Estimates for ideal, clean interfaces

tetragonal GeO2(100) covered by TaSb2(20-1) / ML-r²SCAN+rVV10 (remark: this method failed a lab check: work of separation) / work of separation: 0.29 J/m2
RbHoSe2(10-14) covered by Y6WO12(10-11) / ML-r²SCAN+rVV10 / work of separation: 1.25 J/m2
Re(0001)/β-silicon nitride-structured Si3N4(10−10) interface / ML-r²SCAN+rVV10 (remark: this method failed its lab check) / work of separation: 2.7 J/m2
Im-3m K(110) on R-3m PtCoO2(0001) / ML-r²SCAN+rVV10 / work of separation: 2.78 J/m2
P21/m Ir4Si5(001) on P63/mmc Sc2O2S(0001) / ML-r²SCAN+rVV10 (remark: this method failed a lab check: work of separation) / work of separation: 2.14 J/m2
La2O2S(0001) covered by RbDyO2(0001) / ML-r²SCAN+rVV10 / work of separation: 0.24 J/m2
Hf(0001)/Si-ended Mo5Si3(110) interface / ML-r²SCAN+rVV10 (remark: this method has passed no lab check, and failed one on pairs that react) / work of separation: 3.72 J/m2
Hf2Ge(211) covered by Mg(10-10) / ML-r²SCAN+rVV10 / work of separation: 2.11 J/m2
Fm-3m Mg2Sn(111) on P212121 BeO2H2(101) / ML-r²SCAN+rVV10 / work of separation: 0.68 J/m2
LaOBr(001) covered by NiS(11-20) / ML-r²SCAN+rVV10 (remark: this method failed a lab check: work of separation) / work of separation: 0.26 J/m2
RbErO2(0001) covered by NbP(101) / ML-r²SCAN+rVV10 (remark: this method failed a lab check: work of separation) / work of separation: 0.6 J/m2
Gd3GaO6(110) covered by NbB(111) / ML-r²SCAN+rVV10 (remark: this method failed a lab check: work of separation) / work of separation: 1.7 J/m2
W2C(010) covered by Zr2InN(10-10) / ML-r²SCAN+rVV10 / work of separation: 3 J/m2
PrPt2(111) covered by TaP(001) / ML-r²SCAN+rVV10 / work of separation: 3.9 J/m2
SrMg(100) covered by B13C2(0001) / ML-r²SCAN+rVV10 / work of separation: 2.94 J/m2
MoSe2(0001) covered by rhombohedral CuAlO2(11-20) / ML-r²SCAN+rVV10 / work of separation: 0.5 J/m2
MgGeP2(101) covered by bcc W(110) / ML-r²SCAN+rVV10 (remark: this method failed a lab check: work of separation) / work of separation: 2.99 J/m2
Im-3m Cr(100) on Fm-3m ScS(100) / ML-r²SCAN+rVV10 / work of separation: 1.51 J/m2
I41md NbAs(101) on I-42d CdSnAs2(100) / ML-r²SCAN+rVV10 (remark: this method failed a lab check: work of separation) / work of separation: 1.72 J/m2
ScRh3(100) covered by VN(100) / ML-r²SCAN+rVV10 / work of separation: 2.9 J/m2
Cmcm ScGe2(021) on Fd-3m ZrMo2(110) / ML-r²SCAN+rVV10 / work of separation: 3.75 J/m2
Cr2AlC(0001) covered by CuAl(10-1) / ML-r²SCAN+rVV10 / work of separation: 3.96 J/m2
SiS2(100) covered by Fe4N(111) / ML-r²SCAN+rVV10 (remark: this method failed a lab check: work of separation) / work of separation: 0.8 J/m2
I4/mmm Sm2O2Te(103) on R-3m Sr2NI(11-20) / ML-r²SCAN+rVV10 / work of separation: 0.86 J/m2
Pm-3m LaMg(110) on P63/mmc MoSe2(0001) / ML-r²SCAN+rVV10 (remark: this method failed a lab check: work of separation) / work of separation: 0.96 J/m2
F-43m LuNiSb(110) on C2/m Zn2V2O7(110) / ML-r²SCAN+rVV10 / work of separation: 1.51 J/m2
Zr(10-11) covered by Ti5Al2C3(0001) / ML-r²SCAN+rVV10 / work of separation: 3.61 J/m2
ZrNi3(10-10) covered by YGe(001) / ML-r²SCAN+rVV10 / work of separation: 3.11 J/m2
InN(10-10) covered by MgO(100) / ML-r²SCAN+rVV10 / work of separation: 1.19 J/m2
CaMg2Sb2(0001) covered by CdO(100) / ML-r²SCAN+rVV10 / work of separation: 1.15 J/m2
CdCN2(11-20) covered by PtGe(001) / ML-r²SCAN+rVV10 (remark: this method failed a lab check: work of separation) / work of separation: 1.07 J/m2
P21/m NbSe3(001) on Fm-3m NaF(100) / ML-r²SCAN+rVV10 (remark: this method failed a lab check: work of separation) / work of separation: 0.26 J/m2